# Output of a DFT surrogate (not simulated directly)

gamma-lanthanum metal, isolated Fe solute atom by ML-r2SCAN meta-GGA → heat of solution from its element 1.11 eV
Tl3Ge3AsP2O18 [Cmce] by ML-HSE06 hybrid DFT → predicted band gap 2.86 eV
monolayer WSe2 on Ag(110) by ML-r²SCAN+rVV10 → unrelaxed work of separation 0.69 J/m²
As1 Co1 O5 Sr1 [P212121] by ML-r²SCAN+U → predicted band gap 1.23 eV